Neural-network predictions for real and hypothetical materials (not simulated directly).

Task: estimate the ML-HSE06 result for TiCoGeSeS3 (space group P-1).
Answer: optical permittivity ε_opt 11.6

Q: What does ML-r2SCAN give for Yb(H2PO2)3 (space group C2/m)?
A: The optical dielectric constant calculated with r2SCAN is 2.74.

Q: What does ML-HSE06 give for Bi2(SO4)(TeO3)2 (space group R-3)?
A: The optical permittivity ε_opt is 3.95.

Task: estimate the ML-r2SCAN result for rubidium niobate (space group P4mm).
Answer: optical permittivity ε_opt 4.16

Task: estimate the ML-PBEsol+U result for Ba3MgIrO6 (space group P21/c).
Answer: optical permittivity ε_opt 5.89

Task: estimate the ML-r2SCAN result for In26GaP27 (space group F-43m).
Answer: optical dielectric constant calculated with r2SCAN 9.6

Task: estimate the ML-r2SCAN and HSE06 result for MgWO4·H2O (space group P21/c).
Answer: optical permittivity ε_opt 2.69

Q: What does ML-r2SCAN give for Y(BF4)3 (space group P63/m)?
A: The optical permittivity ε_opt is 1.90.

Q: What does ML-r2SCANh give for CdInO(BO3) (space group Pnma)?
A: The optical permittivity ε_opt is 3.50.

Task: estimate the ML-HSE06 result for Ca2InAsO6 (space group P3m1).
Answer: optical permittivity ε_opt 3.68

Q: What does ML-HSE06 give for Sc4TiSi4O16 (space group C2/c)?
A: The optical permittivity ε_opt is 3.46.

Task: estimate the ML-PBEsol+U, on the structure from r2SCAN+U result for CrV2O5 (space group Cc).
Answer: optical permittivity ε_opt 9.4

Task: estimate the ML-PBEsol+U result for Sr12Ta2NbO18 (space group R-3c).
Answer: optical permittivity ε_opt 4.39

Q: What does ML-HSE06 give for Hg4B2O7 (space group P63/mmc)?
A: The optical permittivity ε_opt is 3.89.

Q: What does ML-HSE06 give for AcSn4Sb3F20 (space group P-1)?
A: The optical permittivity ε_opt is 2.86.

Task: estimate the ML-HSE06 result for LiMgInSe3 (space group Cm).
Answer: optical permittivity ε_opt 4.87